Task: estimate the ML-r2SCAN result for the (1 0 0) surface of BaSrSb2Pt2 [No. 216].
Answer: WF 3.59 eV

Task: estimate the ML-r²SCAN+rVV10 result for double-layer CdGaCl4 (remark: this method failed a lab check).
Answer: interlayer separation energy 0.181 J m-2

Q: What does ML-r²SCAN with HSE06 band edges give for interstitial Po in Ba2Hf2Cu2PoSe9 [P-1] (remark: further charges may be stable)?
A: The (0/+) CTL above the VBM is 0.81 eV.

Q: What does ML-r2SCAN give for Ga4V3Al2Nb3O24 [No. 155]?
A: The electron effective mass m* is 9.4 m0.

Q: What does ML-r²SCAN+rVV10 give for Pt2Bi2Zn2Ba3 [No. 12]?
A: The plasma frequency is 2.56 eV.

Q: What does ML-r2SCAN give for Cr2NaRb3O8 [No. 15]?
A: The ε(0) is 7.2.

Task: estimate the ML-r2SCAN result for the (0001) surface of Zr2GeN2 [P63/mmc].
Answer: surface energy per unit area 1.27 J m-2

Q: What does ML-r²SCAN0 give for ScNaBa3Cl2F16 [No. 163] (remark: without LO-TO splitting)?
A: The highest-frequency Γ mode without LO–TO splitting is 625 cm-1.

Task: estimate the ML-r²SCAN+rVV10 with HSE06 band edges result for monoclinic TaON(11-1) covered by cubic CoSi2(110) (remark: this method failed a lab check).
Answer: n-type Schottky barrier height 0.47 eV

Task: estimate the ML-r²SCAN+rVV10 result for C10H12S14Y2 [No. 2].
Answer: estimated E_g 2.55 eV

Task: estimate the ML-r²SCAN+rVV10 result for MoSi2N4 monolayer/TiTe2.
Answer: unrelaxed interfacial cleavage energy 0.28 J m-2

Task: estimate the ML-r2SCAN result for the (1 1 0) surface of InLiS2 [No. 122].
Answer: r²SCAN adsorption energy of F 0.45 eV